Neural-network predictions for real and hypothetical materials (not calculations):

When BaHfP2 (P-3m1, no. 164) is calculated with ML-r²SCAN, the density ρ is 6.27 g/cc.
When Mn2CaCl6 (C2/m, no. 12) is calculated with ML-r2SCAN+U+rVV10, the density ρ is 2.75 g/cc.